Properties predicted by machine learning (not calculations):

BaInBi (P3m1) by ML-r2SCAN+rVV10 => predicted least direct gap slope with log volume 0.56 eV
LaB3O6 (P21/c) by ML-DFT (r2SCAN) => predicted least direct gap slope with log volume -7.07 eV
C15H15Br2Mn2N3O3 (P-1) by ML-r2SCAN+rVV10 => predicted least direct gap slope with log volume 1.37 eV
SrZnCl4 (C2) by ML-r2SCAN+rVV10 => predicted least direct gap slope with log volume -1.18 eV
Rb2Li5B7O14 (I-42d) by ML-DFT (r2SCAN) => predicted least direct gap slope with log volume -5.57 eV
SrZn2V2O8 (P-3) by ML-DFT (r2SCAN) => predicted least direct gap slope with log volume -0.68 eV
AgAlCr4S8 (F-43m) by ML-r2SCAN+rVV10 => predicted least direct gap slope with log volume 1.68 eV
Y4As2S3 (C2/m) by ML-DFT (r2SCAN) => predicted least direct gap slope with log volume 3.28 eV
TeMo4S8 (F-43m) by ML-DFT (r2SCAN) => predicted least direct gap slope with log volume 0.29 eV
Cs2PbGe3O9 (P6_3/m) by ML-DFT (r2SCAN) => predicted least direct gap slope with log volume -5.20 eV
Sr4BiSbO8 (Cmmm) by ML-DFT (r2SCAN) => predicted least direct gap slope with log volume -2.01 eV
NbP2S6 (P1) by ML-r2SCAN+rVV10 => predicted least direct gap slope with log volume 0.83 eV